Estimated by a model fitted to DFT

formula; space group; case; theory; remark; result
sinoite (disilicon dinitride oxide); -; Fe at an interstitial site neighboring an Al atom occupying a Si lattice site; surrogate HSE06; shallow levels aren't counted; transition level ε(0/+) measured from the VBM 1.43 eV
diamond cubic silicon; Fd-3m, no. 227; Zn substitutional neighboring a Cr substitutional; ML-estimated HSE06; shallow levels aren't counted; transition level ε(-/0) measured from the VBM 1.01 eV
rutile germanium dioxide; P42/mnm, no. 136; Mg atom occupying a Ge lattice site neighboring a Ga atom occupying a Ge lattice site; surrogate HSE06; shallow levels aren't counted; transition level ε(2-/-) measured from the VBM 1.3 eV
4H-silicon carbide; P63mc, no. 186; O at an interstitial site neighboring a Sc atom occupying a C lattice site; surrogate HSE06; shallow levels aren't counted; transition level ε(0/+) measured from the VBM 1.53 eV
HZO (HfZrO4); Pc, no. 7; H at an interstitial site neighboring a C atom occupying a Hf lattice site, compositionally ordered alloy; estimated HSE06; shallow levels aren't counted; transition level ε(-/+) measured from the VBM 3.45 eV
hafnium silicate (HfSiO4); I41/amd, no. 141; Sn atom occupying a Hf lattice site neighboring a N atom occupying an O lattice site; surrogate HSE06; shallow levels aren't counted; transition level ε(-/0) measured from the VBM 2.43 eV
2H-aluminum nitride; -; N self-interstitial neighboring a Sr atom occupying an Al lattice site; ML-HSE06; shallow levels aren't counted; transition level ε(+/2+) measured from the VBM 1.05 eV
α-alumina; R-3c, no. 167; Li atom occupying an Al lattice site neighboring a Fe atom occupying an Al lattice site; surrogate HSE06; shallow levels aren't counted; transition level ε(2+/3+) measured from the VBM 0.08 eV
rutile tin dioxide; P42/mnm, no. 136; Sr atom occupying a Sn lattice site neighboring an In atom occupying a Sn lattice site; ML-HSE06; shallow levels aren't counted; transition level ε(0/+) measured from the VBM 0.4 eV
2H-WS2; P63/mmc; Cu on W's site next to Hf on W's site; surrogate HSE06; shallow levels aren't counted; transition level ε(-/0) measured from the VBM 0.03 eV
zinc-blende indium phosphide; -; Na at an interstitial site neighboring a F atom occupying a P lattice site; ML-HSE06; shallow levels aren't counted; transition level ε(0/+) measured from the VBM 1.31 eV
β-silicon nitride; P63/m, no. 176; Ta atom occupying a Si lattice site neighboring a Hf atom occupying a Si lattice site; ML-HSE06; shallow levels aren't counted; transition level ε(2-/-) measured from the VBM 4.9 eV